Surrogate-model predictions for possibly hypothetical materials:

Crystal; Method; Remark; Estimated Eg (Tauc) [eV]
70.9Al₂O₃–29.1MgO glass (mol%); ML-r²SCAN with HSE06's shift; "a learned potential made the glass; this method failed a lab check"; 5.28
S₄La₅₅Se₄₁ glass; ML-r²SCAN with HSE06's shift; "a learned potential made the glass; this method failed a lab check"; 2.54
amorphous Ti47La29Co15Y9 oxide; ML-r²SCAN with HSE06's shift; "a learned potential made the glass; this method failed a lab check"; 4.25
amorphous Ti72Au28 oxide; ML-r²SCAN with HSE06's shift; "a learned potential made the glass; this method failed a lab check"; 3.60
amorphous Zn77Mg23 oxide; ML-r²SCAN with HSE06's shift; "a learned potential made the glass; this method failed a lab check"; 2.42
Sb₃₉Se₆₁ glass; ML-r²SCAN with HSE06's shift; "a learned potential made the glass; this method failed a lab check"; 1.37
amorphous Al50Hf45Zr5 oxide; ML-r²SCAN with HSE06's shift; "a learned potential made the glass; this method failed a lab check"; 5.65
amorphous Al52K18Sr16B14 oxide; ML-r²SCAN with HSE06's shift; "a learned potential made the glass; this method failed a lab check"; 5.31
amorphous As13Ag5S82; ML-r²SCAN with HSE06's shift; "a learned potential made the glass; this method failed a lab check"; 1.82
amorphous As39In25Ga24W12 oxide; ML-r²SCAN with HSE06's shift; "a learned potential made the glass; this method failed a lab check"; 3.99
amorphous Sb21Ge12Te67; ML-r²SCAN with HSE06's shift; "a learned potential made the glass; this method failed a lab check"; 0.55
As₄₆Ge₈Se₃₄S₁₂ glass; ML-r²SCAN with HSE06's shift; "a learned potential made the glass; this method failed a lab check"; 1.46